Estimated by a model fitted to DFT

TaP(103) covered by VRh3(100)
functional: ML-estimated r2SCAN+rVV10
separation work: 4.32 J/m²

BaTe(100) covered by YCu5(10-10)
functional: ML-estimated r2SCAN+rVV10
remark: this method failed a lab check: work of separation
separation work: 0.97 J/m²

Na2HgO2(001) covered by Ca4As2O(001)
functional: ML-estimated r2SCAN+rVV10
separation work: 0.85 J/m²

HfSe2(0001) covered by WP2(111)
functional: ML-estimated r2SCAN+rVV10
remark: this method failed a lab check: work of separation
separation work: 0.43 J/m²

Ni(111) on NbC(001) (rock salt structure)
functional: ML-estimated r2SCAN+rVV10
remark: this method has passed no lab check, and failed one on pairs that react
ideal work of separation (W_sep): 3.14 J/m²

YIr2(110) covered by tetragonal YSi2(001)
functional: ML-estimated r2SCAN+rVV10
separation work: 4.32 J/m²

AlF3(10-11) covered by Pt3Ge(101)
functional: ML-estimated r2SCAN+rVV10
remark: this method failed a lab check: work of separation
separation work: 0.39 J/m²

CuAlSe2(101) covered by hexagonal YSi2(11-20)
functional: ML-estimated r2SCAN+rVV10
remark: this method failed a lab check: work of separation
separation work: 0.85 J/m²